However they are worded, all statements below give machine-learned estimates of the named method's results, not calculations or measurements. Some random noise has been added.

The table lists the surrogate hybrid DFT (HSE06) binding energy (positive if they attract) (between neutral defects) for Hf on Ge's site next to Y on Ge's site in diamond-cubic Ge (Fd-3m) as about 2.41 eV.
For antimony on a lattice site neighboring chlorine on a lattice site (Sb_Si–Cl_Si) in Si, the surrogate hybrid DFT (HSE06) pair binding energy (neutral pair from neutral constituents, energy released on pairing) is 1.4 eV.
Within the surrogate hybrid DFT (HSE06) approximation, the association energy (> 0 is attractive) for neutral defects for the Ta–Li complex (Ta_i–Li_Ge) in zinc blende SiGe (ordered alloy) takes the value 2.6 eV.
Surrogate hybrid DFT (HSE06) interstitial detachment energy (cost of moving the added interstitial far from the cluster, all species neutral) for the complex formed when interstitial silver joins the MgV complex in diamond cubic Si (Fd-3m): about 3.58 eV.
If you need the binding energy Eb (neutral pair from neutral constituents, energy released on pairing) for a complex of a substitutional Pt dopant and a substitutional Al dopant in diamond-cubic germanium (Fd-3m, cubic), surrogate hybrid DFT (HSE06) gives about 0.3 eV.
Note on Al on Ge's site next to interstitial Mn in diamond-cubic Ge (Fd-3m): complex binding energy for neutral defects (positive if bound) with surrogate hybrid DFT (HSE06) is 1.5 eV.
